Task: estimate the ML-r²SCAN result for a dilute Co impurity in silver (Ag).
Answer: heat of solution from its element 1.19 eV

Task: estimate the ML-r2SCAN+rVV10 result for Cmmm Nb5B6(010) on Pnma SrRuO3(010) (remark: this method failed a lab check).
Answer: work of separation 5.50 J/m²

Task: estimate the ML-r2SCAN+rVV10 result for As2 O1 Te2 [P2₁/m] (remark: without LO-TO splitting).
Answer: highest zone-center phonon 625 cm-1

Task: estimate the ML-r2SCAN+rVV10 result for Ag1 Nb1 S4 Si1(001) [Amm2].
Answer: work function 4.62 eV

Q: What does ML-r²SCAN give for Ga1 Rh1 Se3(001) [Pnma]?
A: The ionization potential is 5.57 eV.

Task: estimate the ML-r2SCAN+D3 result for glassy germanium-selenium-sulfur (44 at.% Ge, 13 at.% Se and 43 at.% S) (remark: a learned potential made the glass).
Answer: formation energy -0.20 eV/atom

Task: estimate the ML-r²SCAN result for Al4 Ba3 O9(100) [P1̄] (from the bulk band edges).
Answer: ionization potential 4.93 eV

Q: What does ML-r²SCAN give for glassy Hf₂₀.₁Ta₁₀.₂Al₁.₆O₆₈.₁ (remark: a learned potential made the glass)?
A: The static dielectric constant is 18.4.

Task: estimate the ML-HSE06+SOC result for In0.0625Al0.75Ga0.1875N/AlN on GaN(10−10) (remark: this method failed a lab check).
Answer: hole barrier from the first layer into the second 0.21 eV

Q: What does ML-r²SCAN give for Ir5 Pd5 Sc8 Zr2 [P4/mbm]?
A: The formation energy is -0.97 eV/atom.

Q: What does ML-HSE06 give for Co1 N4 Sr1 Zr2 [Cmcm]?
A: The estimated band gap is 0.56 eV.

Q: What does ML-r2SCAN, quasi-harmonic to first order give for Hf2Nb5Hg2B8 [Cmmm]?
A: The mean linear thermal expansion at 300 K by r2SCAN is 6.8 10⁻⁶/K.

Task: estimate the ML-r2SCAN, quasi-harmonic to first order result for Nb1 Ni1 Si1 [Pnma].
Answer: mean linear thermal expansion at 300 K by r2SCAN 7.4 10⁻⁶/K

Q: What does ML-r²SCAN give for P2 Sr1 Zn1(012) [Pnma]?
A: The surface energy is 0.65 J/m2.

Q: What does ML-HSE06+SOC give for the interface of In₀.₁₂₅Ga₀.₈₇₅As₀.₁₈₇₅Sb₀.₈₁₂₅ with Al₀.₃₁₂₅Ga₀.₆₈₇₅As, coherently strained to (110)-oriented Ge (remark: this method failed a lab check)?
A: The electron barrier from the first layer into the second is 0.36 eV.

Q: What does ML-r²SCAN give for Cr4 In1 Na1 S8 [Pmm2]?
A: The estimated band gap is 1.30 eV.

Task: estimate the ML-r2SCAN+rVV10 with HSE06 band edges result for NbSe₃(001) (P2₁/m)/CdGeP₂(110) (I4̄2d), coincidence cell 2 (remark: this method failed a lab check).
Answer: electron barrier 1.03 eV

Task: estimate the ML-r2SCAN+rVV10 result for the (10-11) surface of Ta3WSeS7 [R3m].
Answer: work function 5.44 eV

Task: estimate the ML-HSE06 result for S substituting for F in B1 F1 Mg2 O3 [Pnma] (remark: further charges may be stable).
Answer: transition level above valence band (0/-1) 2.28 eV

Task: estimate the ML-r2SCAN+rVV10 result for the (0001) surface of Cs3KAu6S5 [P31m].
Answer: ionization potential 3.92 eV

Task: estimate the ML-r2SCAN+rVV10 result for amorphous Se54Si7Ge5Te34 (remark: a learned potential made the glass).
Answer: formation energy -0.06 eV/atom

Task: estimate the ML-r2SCAN with HSE06 band edges result for Au substituting for Be in Be1 Ir2 Se4 [Fd3̄m] (growth conditions most conducive to defect formation) (remark: further charges may be stable).
Answer: formation energy with Fermi level in mid gap 0.18 eV

Task: estimate the ML-r2SCAN+rVV10 result for Cl6 Gd1 Na2 Tl1 [R3̄].
Answer: formation energy -2.16 eV/atom

Task: estimate the ML-r²SCAN result for Bi1 In1 O4 [C2/c] (at T = 300 K).
Answer: isotopically pure lattice thermal conductivity 5.2 W/(m K)